Estimated by a model fitted to DFT

We ran estimated r²SCAN+rVV10 on the RhSi(001)/La(111) interface (remark: this method has passed no lab check, and failed one on pairs that react) and found that its work of separation is 3 J/m^2.